Machine-learning estimates, not calculations

{"formula": "P2₁/m TaSe₃(102̄) on I4̄2d CdSnP₂(110)", "xc": "estimated r2SCAN+rVV10", "remark": "this method failed a lab check: work of separation", "work of interfacial separation [J m⁻²]": 0.49}